Predictions of a model fitted to DFT for real and hypothetical materials:

At the ML-HSEsol level, NaLi2Bi3Te4S2 (P41212, No. 92) shows an estimated bandgap energy of 1.14 eV. According to ML-HSE06 hybrid DFT, C5H14N2O7Se2V (P21) has an estimated bandgap energy of 4.16 eV. According to ML-HSE06+D3, GdClF8 (P-1) has an estimated bandgap energy of 5.32 eV. At the ML-HSE06 hybrid DFT level, GdAg2InCl8 (P2/m, No. 10) shows an estimated bandgap energy of 3.11 eV. At the ML-HSE06 hybrid DFT level, CuTh2N3 (Immm, No. 71) shows an estimated bandgap energy of 0.62 eV. At the ML-G0W0 from HSE06 with spin-orbit coupling level, GaAl3Te6 (P1) shows an estimated bandgap energy of 2.01 eV. According to ML-HSE06 hybrid DFT, Y4HgP2Se4 (P2/m, No. 10) has an estimated bandgap energy of 0.85 eV. At the ML-HSE06 hybrid DFT level, Sr2SnBiN (P4/mmm) shows an estimated bandgap energy of 0.00 eV.